Surrogate-model predictions

* wurtzite AlN in P63mc, Be_Al-Se_N complex: ML-HSE06 binding energy (positive if they attract) (Be_Al(-1) + Se_N(+1) → Be_Al–Se_N(0)) 1.51 eV
* InGaZnO4 in P2/m, zirconium on the zinc site paired with a gallium vacancy, an ordered alloy: estimated HSE06 energy gain upon Zr_Zn(+2) + v_Ga(-3) → Zr_Zn–v_Ga(-1) 2.4 eV
* α-Al2O3, Hf occupying one Al site as a nearest neighbour of a single Be interstitial: ML-predicted HSE06 binding energy (positive if they attract) (Hf_Al(-1) + Be_i(0) → Hf_Al–Be_i(-1)) 1.63 eV
* 2H-WSe2, Ga on Se's site next to Sc on W's site: ML-predicted HSE06 association energy for Ga_Se(+1) + Sc_W(0) → Ga_Se–Sc_W(+1) 1.04 eV
* wurtzite ZnO, Fe on Zn's site next to interstitial Na: ML-predicted HSE06 binding energy (positive if they attract) (between neutral defects) 0.11 eV
* HfZrO4 in Pc, complex of a Mg atom occupying a Zr site and Na in place of one Hf atom, an ordered alloy: estimated HSE06 charge-neutral pair binding energy 1.41 eV
* diamond (C), Be atom at an interstitial site next to interstitial Ni: surrogate HSE06 binding energy (attraction positive) for Be_i(0) + Ni_i(-1) → Be_i–Ni_i(-1) 1.41 eV
* monoclinic HfO2, Ba on Hf's site next to Cd on Hf's site: ML-HSE06 binding energy associated with Ba_Hf(0) + Cd_Hf(-2) → Ba_Hf–Cd_Hf(-2) 1.33 eV
* zinc-blende CdTe in F-43m, one C atom in place of a host Cd atom as a nearest neighbour of the Ga_Cd substitutional defect: ML-predicted HSE06 binding energy of the neutral pair 0.25 eV
* fluorite CaF2, N at an interstitial site in the first coordination shell of one Be atom in place of a host Ca atom: estimated HSE06 binding energy of the 0 complex 0.92 eV
* 4H-SiC, Ni substituting for C with a single Se atom replacing C as its nearest neighbour: ML-estimated HSE06 binding energy (attraction positive) for Ni_C(0) + Se_C(+2) → Ni_C–Se_C(+2) 0.26 eV
* diamond-cubic Ge, nearest-neighbor pair of interstitial chromium and phosphorus on the germanium site: estimated HSE06 energy gain upon P_Ge(+1) + Cr_i(+1) → P_Ge–Cr_i(+2) -0.19 eV